Rough figures, taken from calculations and perturbed at random.

The predicted binding energy (positive if they attract) (H_i(+1) + O_i(0) → H_i–O_i(+1)) for the oxygen-hydrogen pair (O_i–H_i) in monoclinic O2Zr (P21/c), using approximate HSE06, is 0.62 eV.
Question: For the vacancy-silicon pair (v_Zn–Si_Zn) in B4 OZn, what is the transition level above valence band (+2/+1) in approximate r²SCAN? Answer: about -0.71 eV.
Approximate r²SCAN | Mn_i diffusion in hexagonal La2O3 (P-3m1, doubly positive, unpaired electrons: 5) (remark: The lowest form's or the saddle's largest moves, in the smaller cell and then in HSE06, add up to over 0.8 Å, so HSE06's value is less sure) | migration barrier (within the (0 0 1) plane) | about 0.60 eV
The entry for titanium containing dissolved vanadium at 600 kelvin records the approximate r²SCAN segregation energy at the deepest site as about -0.45 eV.
